Machine-learning estimates, not calculations

[surrogate HSE06] HfO2 (Pca21), As on Hf's site next to Li on Hf's site: binding energy (positive if they attract) (between neutral defects) = 3.36 eV
[ML-predicted HSE06] wurtzite zinc oxide (P6_3mc), Li_{Zn}–Fe_{i} center: binding energy (positive if they attract) (Li_Zn(-1) + Fe_i(+1) → Li_Zn–Fe_i(0)) = 1.05 eV
[estimated HSE06] rutile (titanium dioxide), N_{O}–Be_{i} center: binding energy (positive if they attract) (N_O(+6) + Be_i(+2) → N_O–Be_i(+8)) = -0.31 eV
[estimated HSE06] 2H-molybdenum disulfide, Ba_{Mo}–Y_{Mo} center: binding energy (positive if they attract) (between neutral defects) = 1.33 eV
[ML-HSE06] magnesium oxide (Fm-3m), Cd_{Mg}–I_{O} center: binding energy (positive if they attract) (between neutral defects) = 1.11 eV
[ML-HSE06] IGZO (P2/m), F_{O}–Mg_{Ga} center, alloy in an ordered configuration: binding energy (positive if they attract) (Fermi level at the conduction band's bottom) = 0.69 eV
[estimated HSE06] h-boron nitride, Cd_{B}–P_{B} center: binding energy (positive if they attract) (Cd_B(-1) + P_B(0) → Cd_B–P_B(-1)) = 0.85 eV
[ML-predicted HSE06] tungstenite (tungsten disulfide) (P6_3/mmc), Se_{S}–Co_{i} center: binding energy (positive if they attract) (Se_S(0) + Co_i(0) → Se_S–Co_i(0)) = -0.07 eV
[ML-predicted HSE06] HZO (Pc), F_{O}–Ge_{Hf} center, alloy in an ordered configuration: binding energy (positive if they attract) (Fermi level at mid-gap) = 0.3 eV
[ML-HSE06] 2H-WSe2 (P63/mmc), In on W's site next to interstitial K: binding energy (positive if they attract) (In_W(-2) + K_i(+1) → In_W–K_i(-1)) = 0.77 eV
[ML-predicted HSE06] 4H-SiC (P63mc), Ga on Si's site next to Te on Si's site: binding energy (positive if they attract) (Ga_Si(-1) + Te_Si(+1) → Ga_Si–Te_Si(0)) = 0.51 eV
[ML-HSE06] wurtzite GaN (P63mc), P on Ga's site next to interstitial H: binding energy (positive if they attract) (P_Ga(+2) + H_i(+1) → P_Ga–H_i(+3)) = -0.66 eV
[ML-predicted HSE06] silicon-I, Ag_{Si}–Ga_{Si} center: binding energy (positive if they attract) (Ag_Si(+1) + Ga_Si(-1) → Ag_Si–Ga_Si(0)) = 1.16 eV
[surrogate HSE06] CuAu-I ordered InGaAs2 (P-4m2), Lu_{In}–Sn_{In} center, alloy in an ordered configuration: binding energy (positive if they attract) (between neutral defects) = -0.03 eV
[estimated HSE06] c-indium oxide, Ta_{In}–Co_{i} center: binding energy (positive if they attract) (Ta_In(+2) + Co_i(+1) + e⁻ → Ta_In–Co_i(+2)) = -0.61 eV
[ML-estimated HSE06] monoclinic zirconia, N_{O}–O_{i} center: binding energy (positive if they attract) (N_O(-1) + O_i(-2) → N_O–O_i(-3)) = -0.28 eV
[ML-HSE06] ZB gallium arsenide, Sb_{Ga}–C_{i} center: binding energy (positive if they attract) (Sb_Ga(+2) + C_i(0) → Sb_Ga–C_i(+2)) = 0.25 eV
[ML-HSE06] argutite (germanium dioxide), complex formed by an oxygen monovacancy and an interstitial vanadium atom: binding energy (positive if they attract) (v_O(+2) + vanadium_i(+3) → v_O–vanadium_i(+5)) = -1.51 eV
[ML-estimated HSE06] α-quartz SiO2 (P3221), interstitial Li next to interstitial Li: binding energy (positive if they attract) (Fermi level at the valence band's top) = -1.17 eV
[estimated HSE06] C (Fd-3m), Pt on C's site next to Pt on C's site: binding energy (positive if they attract) (Pt_C(-1) + Pt_C(-1) → Pt_C–Pt_C(-2)) = 2.74 eV
[surrogate HSE06] cubic gallium phosphide, In_{Ga}–Ta_{Ga} center: binding energy (positive if they attract) (Fermi level at the conduction band's bottom) = 0.08 eV
[surrogate HSE06] β-silicon nitride (P6_3/m), Sr_{Si}–Li_{i} center: binding energy (positive if they attract) (Sr_Si(0) + Li_i(+1) → Sr_Si–Li_i(+1)) = 0.89 eV
[ML-predicted HSE06] sinoite (disilicon dinitride oxide), La_{Si}–Li_{Si} center: binding energy (positive if they attract) (La_Si(+1) + Li_Si(0) → La_Si–Li_Si(+1)) = 2.3 eV
[ML-predicted HSE06] diamond-cubic germanium, As_{Ge}–Li_{i} center: binding energy (positive if they attract) (As_Ge(+1) + Li_i(+1) + 2 e⁻ → As_Ge–Li_i(0)) = 0.05 eV
[estimated HSE06] zinc-blende gallium antimonide, In_{Ga}–Si_{Sb} center: binding energy (positive if they attract) (Fermi level at the valence band's top) = 0.04 eV
[ML-estimated HSE06] 2H-aluminum nitride, Ca_{Al}–Al_{i} center: binding energy (positive if they attract) (Ca_Al(-1) + Al_i(+1) → Ca_Al–Al_i(0)) = 1.06 eV
[estimated HSE06] β-gallium oxide, Mg_{Ga}–Sb_{Ga} center: binding energy (positive if they attract) (Mg_Ga(-1) + Sb_Ga(+2) → Mg_Ga–Sb_Ga(+1)) = 0.91 eV
[estimated HSE06] zinc-blende ZnSe (F-43m), As on Se's site next to Cl on Se's site: binding energy (positive if they attract) (As_Se(-1) + Cl_Se(+1) → As_Se–Cl_Se(0)) = 0.47 eV
[estimated HSE06] cubic yttrium oxide (Ia-3), Mg_{Y}–Zr_{Y} center: binding energy (positive if they attract) (Mg_Y(-1) + Zr_Y(0) → Mg_Y–Zr_Y(-1)) = 0.15 eV
[ML-estimated HSE06] tetragonal tin monoxide, Sc_{Sn}–Si_{Sn} center: binding energy (positive if they attract) (Fermi level at the conduction band's bottom) = 0.11 eV
[ML-predicted HSE06] zircon (ZrSiO4), Y_{Si}–Cu_{i} center: binding energy (positive if they attract) (between neutral defects) = 5.5 eV
[ML-HSE06] θ-alumina, Mg_{Al}–Mo_{Al} center: binding energy (positive if they attract) (Mg_Al(-1) + Mo_Al(+3) → Mg_Al–Mo_Al(+2)) = 1.48 eV